Machine-learning estimates, not calculations

| Formula | Space group | System | Method | Result |
|---|---|---|---|---|
| GaP | F-43m | Br migration by the interstitial mechanism, zinc-blende, charge +1 | ML-predicted HSE06 hybrid DFT | migration barrier 1.35 eV |
| cubic CaF<sub>2</sub> | Fm-3m | defect pair of aluminum substituting for calcium and chlorine at an interstitial site | ML-estimated HSE06 hybrid DFT | binding energy (positive if they attract) (Al_Ca(+1) + Cl_i(+1) → Al_Ca–Cl_i(+2)) 0.25 eV |
| Al2O3 | R-3c | S migration by the interstitial mechanism, corundum, charge 0 | surrogate HSE06 hybrid DFT | migration barrier 1.52 eV |
| cubic diamond (C) | - | defect pair of the vacancy and chromium at an interstitial site | estimated HSE06 hybrid DFT | binding energy (positive if they attract) (between neutral defects) 9.45 eV |
| polar orthorhombic HfO<sub>2</sub> | - | indium interstitial migration, q=+3 | surrogate r2SCAN meta-GGA | migration barrier 2.14 eV |
| CuAu-I ordered InGaAs<sub>2</sub> | - | defect pair of carbon substituting for gallium and hydrogen at an interstitial site, an ordered alloy | ML-predicted HSE06 hybrid DFT | binding energy (positive if they attract) (C_Ga(+1) + H_i(+1) → C_Ga–H_i(+2)) 0.55 eV |
| 4H-SiC | - | nitrogen interstitial migration, q=+2 | estimated r2SCAN meta-GGA | migration barrier 2.15 eV |
| wurtzite BeO | - | defect pair of tantalum substituting for beryllium and a missing oxygen atom | surrogate HSE06 hybrid DFT | binding energy (positive if they attract) (Fermi level at mid-gap) 2.28 eV |